Machine-learning estimates, not calculations

formula, method, remark, W_sep [J/m²]
cubic gallium arsenide (100)/antifluorite potassium telluride (110), estimated r2SCAN+rVV10, -, 0.73
R3m KNO3(11-20) on P-3m1 HfS2(0001), estimated r2SCAN+rVV10, -, 0.25
tetragonal Ta2Se(001)/bcc lithium(100), estimated r2SCAN+rVV10, -, 1.04
hexagonal SrAg5(0001)/wurtzite-derived Zn2PN3(100), estimated r2SCAN+rVV10, this method failed a lab check: work of separation, 1.21
orthorhombic calcium sulfate (100)/β-Mg2Si(110), estimated r2SCAN+rVV10, -, 0.73
fcc copper(111)/orthorhombic antimony trisulfide (100), estimated r2SCAN+rVV10, this method failed a lab check: work of separation, 1.03
tetragonal niobium arsenide (103)/orthorhombic hafnium monosilicide (001), estimated r2SCAN+rVV10, -, 2.18
CuAu(101)/monoclinic tungsten trioxide-type tungsten trioxide (−101) stack, estimated r2SCAN+rVV10, this method failed a lab check: a work of adhesion's change between two substrates, 0.57
R-3m Y2C(10-14) on R32 Ni3Se2(10-11), estimated r2SCAN+rVV10, -, 2.22
orthorhombic V2B3(010)/cubic LaCd(100), estimated r2SCAN+rVV10, -, 2.6
rhombohedral antimony(0001)/cubic barium oxide (100), estimated r2SCAN+rVV10, this method failed a lab check: work of separation, 0.36
P-31m BaSb2O6(10-12) on P42/nmc ZrO2(100), estimated r2SCAN+rVV10, -, 2
cubic Laves phase YPt2(110)/tetragonal iron platinum (001), estimated r2SCAN+rVV10, -, 3.56
P4/mmm TiAlN2(001) [rock salt (100)] on Fm-3m Co2MnGa(111), estimated r2SCAN+rVV10, -, 3.64
Im-3m V(110) on Ibam Ba2ZnBi2(110), estimated r2SCAN+rVV10, this method failed a lab check: work of separation, 1.32
monoclinic alumina(100)/tetragonal AlInAs2(001) [zincblende (100)], estimated r2SCAN+rVV10, -, 0.5
cubic zirconium carbide (100)/tetragonal MnGa(001), estimated r2SCAN+rVV10, -, 2.72
fcc lead(100)/tetragonal tribarium silicate (001), estimated r2SCAN+rVV10, this method failed a lab check: work of separation, 0.74
Pm-3m TiIr3(100) on I-4 Ni3P(100), estimated r2SCAN+rVV10, -, 4.56
I4/mmm NbPd3(001) on P63/mmc Mg(0001), estimated r2SCAN+rVV10, -, 3.03
orthorhombic Pd3B(010)/hexagonal aluminum nitride (11-20), estimated r2SCAN+rVV10, this method failed a lab check: work of separation, 2.22
cubic titanium nitride (100)/cubic silicon(110), estimated r2SCAN+rVV10, this method failed a lab check: work of separation, 1.45
R-3m Sr2NI(0001) on P4/nmm BiOI(001), estimated r2SCAN+rVV10, -, 0.15
Pm-3m YZn(111) on Pm-3m TiRu(111), estimated r2SCAN+rVV10, -, 3.83
orthorhombic dinickel germanide (001)/cubic HoTl(100), estimated r2SCAN+rVV10, -, 3.89
rhombohedral nickel carbide (01-12)/cubic hafnium dodecaboride (111), estimated r2SCAN+rVV10, -, 5.11
orthorhombic Ag3Sn(100)/monoclinic hafnium triselenide (001), estimated r2SCAN+rVV10, this method failed a lab check: work of separation, 0.79
cubic Co2MnSi(110)/monoclinic Ba3P14(010), estimated r2SCAN+rVV10, this method failed a lab check: work of separation, 1.65
silica(100) (P4_12_12)/rhombohedral aluminum fluoride (10-14), estimated r2SCAN+rVV10, -, 2.54
Fddd TiGe2(010) on Pna21 LiB3O5(210), estimated r2SCAN+rVV10, this method failed a lab check: work of separation, 0.72
cubic ScPdSb(110)/CsCl-type thallium chloride (110), estimated r2SCAN+rVV10, -, 1.12
Pm-3m SmRh(110) on Pm-3m BaNbO3(110), estimated r2SCAN+rVV10, -, 1.98